BiPdSbO6 [P312] / ML-r2SCAN / static dielectric constant: 24
NbVMnNi9 [R3m] / ML-r2SCAN / plasma frequency: 2.0 eV
Mn6InPd3O13 [P42nm] / ML-r2SCAN (remark: without LO-TO splitting) / highest zone-center phonon: 620 cm⁻¹
orthorhombic TiV<sub>2</sub>B<sub>6</sub> [Cmmm], neutral Vac<sub>B</sub> defect, B-rich conditions / ML-r2SCAN / formation energy: 1.1 eV
a-SiO<sub>2</sub>/a-HfO<sub>2</sub> (oxide layer: 75% Ba + 25% Sn) / ML-r2SCAN (remark: a learned potential made the glass; this method failed a lab check; the HfO2 is largely crystalline) / threshold shift: -1.10 V
Co(0001) on orthorhombic perovskite-structured LaInO<sub>3</sub>(100) / ML-r2SCAN+rVV10 with HSE06 band edges / electron barrier: 1.4 eV
NaTa0.75Sb0.25O3/K0.5Na0.5TaO3 on PbTi0.5Ge0.5O3(001) / an ML model of a dielectric-dependent hybrid+SOC (remark: this method failed a lab check) / electron barrier from the first layer into the second: -0.5 eV
tetragonal AlCuPo<sub>4</sub>Mo [I-42d], (101) facet / ML-r2SCAN+rVV10 / ionization energy: 4.7 eV
orthorhombic Ni<sub>6</sub>SnPtO<sub>10</sub> [Ibam] / ML-r2SCAN+U (remark: without LO-TO splitting) / highest zone-center phonon: 658 cm⁻¹
Ca4Mn8GaSi6Pd [Amm2] / ML-r2SCAN / formation energy: -0.5 eV per atom
tetragonal Nb<sub>24</sub>Al<sub>6</sub>GaCu [P4/nmm], (113) facet / ML-r2SCAN / surface energy: 2.2 J/m²
triclinic Mg<sub>4</sub>TaNbAl<sub>2</sub>N<sub>8</sub> [P-1] / ML-r2SCAN (remark: without LO-TO splitting) / highest zone-center phonon: 824 cm⁻¹